Estimates for ideal, clean interfaces

[estimated r2SCAN+rVV10] fcc Cu(100) on a tetragonal Nb3Si(110) substrate: interfacial work of separation = 4.07 J/m2
[estimated r2SCAN+rVV10] cubic CsPbBr3(100) on a SnSe(010) [Cmcm] substrate: interfacial work of separation = 0.38 J/m2